ML estimates

With ML-r2SCAN, we obtain for a neutral Cu vacancy in Rh2CuGe [Fm-3m] (Cu-rich) a defect formation enthalpy ΔHf of 0.83 eV.